{"compound": "Si0.46875Ge0.53125/In0.6875Al0.3125As on Si0.75Ge0.25(110)", "method": "ML-HSE06 + spin-orbit coupling", "remark": "this method failed a lab check", "electron barrier from the first layer into the second [eV]": -0.22}
{"compound": "O₄₈PdW₁₂Y₁₁", "space_group": "Pm", "method": "ML-r²SCAN+U and HSE06", "static dielectric constant": 19.5}
{"compound": "Ga₂NP", "space_group": "P4̄m2", "system": "N_Ga defect", "method": "ML-r²SCAN+rVV10 with HSE06 band edges", "remark": "further charges may be stable", "transition level above valence band (+1/0) [eV]": 0.79}
{"compound": "CoN₅Ti₂W(313) surface", "space_group": "Cm", "method": "ML-r²SCAN", "adsorption energy of F by r2SCAN [eV]": -1.40}
{"compound": "Pm-3m SrTiO3(100) on Cmc21 Bi2SiO5(100)", "method": "ML-r²SCAN+rVV10", "remark": "this method failed a lab check", "work of separation [J/m²]": 1.89}
{"compound": "amorphous Si54Al26Co20 oxide", "method": "ML-r²SCAN+rVV10", "remark": "a learned potential made the glass", "formation energy [eV/atom]": -2.84}
{"compound": "Au₃HfY₂(103) surface", "space_group": "Cmcm", "method": "ML-r²SCAN", "work function [eV]": 3.57}
{"compound": "BaSe (barium selenide)", "space_group": "Pmmm", "system": "N_Se defect", "method": "ML-HSE06", "remark": "further charges may be stable", "transition level above valence band (0/-1) [eV]": 1.70}